Estimated by a model fitted to DFT

Q: What does estimated r2SCAN give for Cr on interstitial sites with charge +3 in cuprite Cu2O?
A: The long-range migration barrier is 0.83 eV.

Q: What does ML-r2SCAN give for the Pd_Si–V_Si complex in TiSi2 (C54)?
A: The migration energy is 1.22 eV.

Q: What does ML-predicted HSE06 give for interstitial S atoms in charge state +2 in Y3Al5O12 (Ia-3d) (garnet)?
A: The long-range migration barrier is 1.28 eV.

Q: What does surrogate r2SCAN give for mobile interstitial Cr in charge state +3 in CaF2 (fluorite-type)?
A: The migration barrier is 2.13 eV.

Q: What does ML-predicted r2SCAN give for the +2 state of Cr_i in bixbyite In2O3?
A: The migration barrier is 1.16 eV.

Q: What does ML-r2SCAN give for Sn in interstitial configuration in the 0 charge state in AlAs (zinc-blende)?
A: The migration energy is 1 eV.

Task: estimate the ML-predicted r²SCAN result for vanadium diffusing interstitially in 4H-silicon carbide (doubly positive).
Answer: migration barrier 2.92 eV

Task: estimate the ML-r2SCAN result for Na substituting Ge and migrating via a Ge vacancy [+1] in Ge (diamond-cubic).
Answer: hopping barrier for long-range diffusion 1.69 eV

Q: What does ML-estimated r2SCAN give for interstitial Mn, q = +3 in GeO2 (P3121) (α-quartz)?
A: The diffusion barrier is 0.38 eV.

Q: What does surrogate HSE06 give for the interstitial Hf atom [+2] in LaAlO3 (rhombohedral)?
A: The migration barrier is 1.79 eV.

Task: estimate the ML-estimated r2SCAN result for Pd on interstitial sites carrying total charge +3 in TiO2 (P42/mnm) (rutile).
Answer: diffusion barrier 1.16 eV

Q: What does ML-HSE06 give for Ta_i, q = +3 in Si3N4 (β-phase)?
A: The hopping barrier for long-range diffusion is 0.74 eV.